Surrogate-model predictions for real and hypothetical materials (not first-principles results).

We ran ML-r2SCAN on glassy As21Sb24Te9S46 (remark: a learned potential made the glass) and found that its static dielectric constant is 18.6.

When glassy (TeO2)0.892(Al2O3)0.075(ZnO)0.032 is calculated with ML-r2SCAN (remark: a learned potential made the glass), the static dielectric constant is 18.7.

We ran ML-r2SCAN on glassy (Al2O3)0.46(Bi2O3)0.32(B2O3)0.22 (remark: a learned potential made the glass) and found that its static dielectric constant is 12.7.

When amorphous Nb52Ga48 oxide is calculated with ML-r2SCAN (remark: a learned potential made the glass), the static dielectric constant is 15.1.

We ran ML-r2SCAN on glassy (HfO2)0.778(Al2O3)0.081(SrO)0.141 (remark: a learned potential made the glass) and found that its static dielectric constant is 16.5.

When amorphous Al61Ge39 oxide is calculated with ML-r2SCAN (remark: a learned potential made the glass), the static dielectric constant is 8.7.

When glassy Si0.55Al0.45O1.497N0.185 is calculated with ML-r2SCAN (remark: a learned potential made the glass), the static dielectric constant is 6.13.

We ran ML-r2SCAN on glassy Ge12P12Te59Se17 (remark: a learned potential made the glass) and found that its static dielectric constant is 23.5.